Learned estimates of DFT results for materials that may not exist (not simulated directly).

According to ML-r2SCAN+rVV10, a-(In2O3)0.705(Ta2O5)0.2(SiO2)0.095 (remark: a learned potential made the glass) has a Young modulus of 102 GPa.

At the ML-r2SCAN+rVV10 level, a-Si6Te42S52 (remark: a learned potential made the glass) shows a Young modulus of 15.9 GPa.

At the ML-r2SCAN+rVV10 level, amorphous Si48Hf47Al5 oxide (remark: a learned potential made the glass) shows a Young modulus of 92 GPa.

According to ML-r2SCAN+rVV10, amorphous Sn45Se55 (remark: a learned potential made the glass) has a Young modulus of 25.0 GPa.

According to ML-r2SCAN+rVV10, amorphous Ge97La3 oxide (remark: a learned potential made the glass) has a Young modulus of 45.1 GPa.

According to ML-r2SCAN+rVV10, a-(Al2O3)0.441(La2O3)0.254(HfO2)0.305 (remark: a learned potential made the glass) has a Young modulus of 111 GPa.

At the ML-r2SCAN+rVV10 level, a-In33Te67 (remark: a learned potential made the glass) shows a Young modulus of 24.7 GPa.

According to ML-r2SCAN+rVV10, a-Si93H7 (at.%, 2.192 g/cc) (remark: a learned potential made the glass) has a Young modulus of 104 GPa.

At the ML-r2SCAN+rVV10 level, amorphous B59Al41 oxynitride with 40% N (remark: a learned potential made the glass) shows a Young modulus of 119 GPa.

At the ML-r2SCAN+rVV10 level, amorphous La64Ba28Te8 oxide (remark: a learned potential made the glass) shows a Young modulus of 57 GPa.

According to ML-r2SCAN+rVV10, amorphous Pb89Zr6Ca5 oxide (remark: a learned potential made the glass) has a Young modulus of 32.4 GPa.

According to ML-r2SCAN+rVV10, a-(P2O5)0.53(Sc2O3)0.34(Ga2O3)0.13 (remark: a learned potential made the glass) has a Young modulus of 69 GPa.